| Formula | Symmetry | Case | Functional | Remark | Formation energy with Fermi level at valence band top (charge +2) [eV] |
|---|---|---|---|---|---|
| Hf2ZrN4 | Pnma, no. 62 | point defect V_N, under the most favorable growth conditions for the defect | ML-r²SCAN with HSE06 band edges | further charges may be stable | -1.44 |
| SrCa2P2 | P-3m1, no. 164 | point defect Nb_Ca, under the most favorable growth conditions for the defect | ML-r²SCAN+rVV10 with HSE06 band edges | further charges may be stable | -0.52 |
| KCuGa2Cl4 | I-4 | interstitial Cl, in the growth that favours it most | ML-r²SCAN with HSE06 band edges | further charges may be stable | 0.42 |
| MgGeP2 (magnesium germanium diphosphide) | I-42d, no. 122 | point defect N_P, under the most favorable growth conditions for the defect | ML-r²SCAN with HSE06 band edges | further charges may be stable | 2.75 |
| CaTiO3 (calcium titanium trioxide) | P21/c, no. 14 | point defect V_Ca, under the most favorable growth conditions for the defect | ML-r²SCAN with HSE06 band edges | further charges may be stable | 1.44 |
| Ba3AlP3 | Cmce, no. 64 | point defect P_i, under the most favorable growth conditions for the defect | ML-r²SCAN+rVV10 with HSE06 band edges | further charges may be stable | 0.75 |
| Tl2HgSiSe2S2 | Fmm2 | Si vacancy, in the growth that favours it most | ML-r²SCAN with HSE06 band edges | further charges may be stable | 0.82 |
| MgMoO4 (magnesium molybdate) | C2/m, no. 12 | point defect Au_Mg, under the most favorable growth conditions for the defect | ML-r²SCAN with HSE06 band edges | further charges may be stable | -1.51 |
| MgGeN2 (magnesium germanium nitride) | Pna21, no. 33 | point defect Ce_Mg, under the most favorable growth conditions for the defect | ML-r²SCAN with HSE06 band edges | further charges may be stable | -1.69 |
| SnO2 | P42/nmc | O on Sn's site, in the growth that favours it most | ML-r²SCAN+rVV10 with HSE06 band edges | further charges may be stable | 5.25 |
| BeTe (beryllium telluride) | P63mc, no. 186 | point defect V_Be, under the most favorable growth conditions for the defect | ML-r²SCAN+rVV10 with HSE06 band edges | further charges may be stable | 2.88 |
| Sr2CaP2 | Ibam, no. 72 | point defect Ca_Sr, under the most favorable growth conditions for the defect | ML-r²SCAN+rVV10 with HSE06 band edges | further charges may be stable | 0.85 |
| KTbS2 | R-3m, no. 166 | point defect N_S, under the most favorable growth conditions for the defect | ML-r²SCAN+rVV10 with HSE06 band edges | further charges may be stable | 1.01 |
| Mg3MoO6 | R-3, no. 148 | point defect Mo_Mg, under the most favorable growth conditions for the defect | ML-r²SCAN with HSE06 band edges | further charges may be stable | -5.17 |
| Y3InO6 | R-3 | Si on O's site, in the growth that favours it most | ML-r²SCAN with HSE06 band edges | further charges may be stable | 0.31 |
| Cd4MgS5 | R3m | interstitial S, in the growth that favours it most | ML-r²SCAN with HSE06 band edges | further charges may be stable | 0.75 |
| La3GaO6 | Cmc21 | interstitial La, in the growth that favours it most | ML-r²SCAN with HSE06 band edges | further charges may be stable | -1.57 |
| Mg2BiSbO6 | R3m, no. 160 | point defect Sb_Bi, under the most favorable growth conditions for the defect | ML-r²SCAN with HSE06 band edges | further charges may be stable | -1.56 |
| GaAl3O6 | P-1, no. 2 | point defect V_Al, under the most favorable growth conditions for the defect | ML-r²SCAN with HSE06 band edges | further charges may be stable | 4.78 |
| Li3TaO4 (trilithium tantalate) | C2/c, no. 15 | point defect Rh_O, under the most favorable growth conditions for the defect | ML-r²SCAN with HSE06 band edges | further charges may be stable | -2.50 |
| Zn2MoO4(WO3) | P21, no. 4 | point defect Nb_W, under the most favorable growth conditions for the defect | ML-r²SCAN with HSE06 band edges | further charges may be stable | 0.77 |
| Y2W2O9 | Pbcn, no. 60 | point defect V_O, under the most favorable growth conditions for the defect | ML-r²SCAN with HSE06 band edges | further charges may be stable | -5.00 |
| BeHgS2 | P3m1, no. 156 | point defect V_Be, under the most favorable growth conditions for the defect | ML-r²SCAN+rVV10 with HSE06 band edges | further charges may be stable | 0.92 |
| CaHfTe3 | Pnma | Hf on Ca's site, in the growth that favours it most | ML-r²SCAN with HSE06 band edges | further charges may be stable | -0.29 |
| MgCd2Se2O | Cmc21, no. 36 | point defect V_Mg, under the most favorable growth conditions for the defect | ML-r²SCAN+rVV10 with HSE06 band edges | further charges may be stable | 1.16 |
| Na24Er7BiBr48 | P-1 | Bi on Br's site, in the growth that favours it most | ML-r²SCAN+rVV10 with HSE06 band edges | further charges may be stable | -1.18 |
| RbCdCl3 (rubidium cadmium trichloride) | Pnma, no. 62 | point defect V_Cd, under the most favorable growth conditions for the defect | ML-r²SCAN+rVV10 with HSE06 band edges | further charges may be stable | 1.76 |
| AgPS3 | C2/m, no. 12 | point defect Ag_i, under the most favorable growth conditions for the defect | ML-r²SCAN+rVV10 with HSE06 band edges | further charges may be stable | -0.28 |
| SiS2 (silicon(IV) sulfide) | P21/c, no. 14 | point defect S_i, under the most favorable growth conditions for the defect | ML-r²SCAN+rVV10 with HSE06 band edges | further charges may be stable | 0.19 |
| Sr2SnO4 (distrontium stannate) | Cmce, no. 64 | point defect Cr_Sn, under the most favorable growth conditions for the defect | ML-r²SCAN with HSE06 band edges | further charges may be stable | -2.17 |
| Mg4AsP3 | P-43m | Co on Mg's site, in the growth that favours it most | ML-r²SCAN with HSE06 band edges | further charges may be stable | 1.47 |
| Ba5SeO4 | C2/m | K on Ba's site, in the growth that favours it most | ML-r²SCAN with HSE06 band edges | further charges may be stable | 0.56 |